Surrogate-model predictions

Crystal	Functional	Remark	Work of separation [J/m²]
tin selenide (010) (Cmcm) on top of cubic lead selenide (100)	ML-r²SCAN+rVV10	-	0.44
cubic zirconia(111) on top of tetragonal NaMgAs(001)	ML-r²SCAN+rVV10	-	0.46
hexagonal molybdenum diselenide (0001) on top of CaFe2O4-type strontium yttrium oxide (100)	ML-r²SCAN+rVV10	-	0.4
trigonal MgBe2N2(0001) on top of hexagonal boron nitride (0001)	ML-r²SCAN+rVV10	-	0.29
orthorhombic Y3Ge5(010) on top of MAX-phase Zr2InN(0001)	ML-r²SCAN+rVV10	-	2.98
P4/mmm TiAlN2(001) [rock salt (100)] on Im-3m Mo(100)	ML-r²SCAN+rVV10	-	3.92
P63/mmc SrIn2P2(0001) on F-43m CdS(111)A	ML-r²SCAN+rVV10	-	1.05
cubic hafnium oxide (110) on top of PbFCl-type calcium hydride bromide (001)	ML-r²SCAN+rVV10	-	0.3
1T-PdTe2(0001) on top of hexagonal magnesium(0001)	ML-r²SCAN+rVV10	-	1.23
L12 HfIr3(100) on top of silicon carbide (100) (F-43m)	ML-r²SCAN+rVV10	this method failed a lab check: work of separation	6.51
body-centered tetragonal indium(001) on top of monoclinic molybdenum dioxide (010)	ML-r²SCAN+rVV10	-	0.97
C15 NdMg2(111) on top of tetragonal rubidium tetrafluoroaluminate (100)	ML-r²SCAN+rVV10	this method failed a lab check: work of separation	0.93